Estimates from a network trained on simulations for known or invented materials (not first-principles results):

ML-HSE06 with spin–orbit coupling gives the junction between In0.1875Al0.1875Ga0.625N and Ga0.625Al0.375N on a (0001) ZnO substrate (remark: this method failed a lab check) an electron barrier from the first layer into the second of 0.66 eV.
ML-r2SCAN gives tetragonal In3Na3Rb4K2F18 [I-4] an electron effective mass of 0.65 electron masses.
ML-HSE06 with spin–orbit coupling gives In0.5Al0.0625Ga0.4375As/AlAs0.375Sb0.625 on In0.125Al0.875Sb(001) (remark: this method failed a lab check) a hole barrier from the first layer into the second of 0.11 eV.
ML-r2SCAN with hybrid band edges predicts that a-In0.8Mg0.2O1.4 on top of 4H-SiC (remark: a learned potential made the glass; this method failed a lab check) has an electron barrier of -1.85 eV.